Machine-learning estimates, not calculations

## HfO2 (Pca21), interstitial F next to interstitial vanadium (V, which isn't a vacancy)
ML-predicted HSE06 results
binding energy of the complex (Fᵢ⁻¹ + vanadiumᵢ⁺¹ -> (Fᵢ-vanadiumᵢ)⁰, isolated defects minus complex): 0.44 eV

## 4H-carborundum (No. 186), Ca-Mg pair (CaC–MgSi)
ML-predicted HSE06 results
binding energy of the complex (Ca_C⁻¹ + Mg_Si⁻² -> (Ca_C-Mg_Si)⁻³, isolated defects minus complex): -0.12 eV

## alpha-Al2O3 (R-3c), P on Al's site next to Sb on Al's site
surrogate HSE06 results
binding energy of the complex (P_Al⁻⁴ + Sb_Al⁻² -> (P_Al-Sb_Al)⁻⁶, isolated defects minus complex): 0.14 eV